ML-r²SCAN gives Ca$_{2}$NiCu [P2$_{1}$/m] a VLT (10 nm film) of 33.0 %.

ML-r²SCAN predicts that U$_{2}$Ti$_{2}$Ni$_{2}$S [I4mm] has a VLT (10 nm film) of 20.7 %.

ML-r²SCAN gives Ca$_{2}$Mg$_{2}$Ga$_{2}$Si [P$\bar{6}$m2] a VLT (10 nm film) of 17.0 %.

ML-r²SCAN gives LaAlNSn [P$\bar{6}$m2] a VLT (10 nm film) of 33.7 %.

ML-r²SCAN predicts that Ti$_{6}$GaN$_{3}$ [P2$_{1}$/m] has a VLT (10 nm film) of 24.2 %.

ML-r²SCAN gives La$_{3}$Pt$_{8}$Zn [R3m] a VLT (10 nm film) of 20.2 %.

ML-r²SCAN predicts that ErV2Al20 [Fd-3m] has a VLT (10 nm film) of 14.3 %.

ML-r²SCAN predicts that La$_{2}$Pt$_{4}$GaP$_{3}$ [Cm] has a VLT (10 nm film) of 31.6 %.

ML-r²SCAN gives Sr$_{3}$Y [Pm$\bar{3}$m] a VLT (10 nm film) of 50.4 %.

ML-r²SCAN gives Mg$_{2}$Ga$_{5}$Zn$_{5}$ [Pmmm] a VLT (10 nm film) of 10.7 %.

ML-r²SCAN gives Y$_{2}$Co$_{2}$Ge$_{3}$ [Cm] a VLT (10 nm film) of 26.8 %.

ML-r²SCAN gives ScPtP [Pm-3m] a VLT (10 nm film) of 25.7 %.